Cs2NpBr4Cl2 (C2/m)
functional: ML-r²SCAN+rVV10
CBM effective mass: 15.3 m_0

Ba2CaWO6 (I4/m), Dy-on-Ba substitution
functional: ML-HSE06
remark: further charges may be stable; 4f levels left out
trap level Et − Ev (0/+1): 3.86 eV

Nb7In16RhO40 (R-3), (01-12) surface plane, from the bulk band edges
functional: ML-HSE06
ionisation energy: 5.49 eV

BaCd2NiS4 (I-42m), (001) surface plane
functional: ML-r2SCAN
ionisation energy: 5.38 eV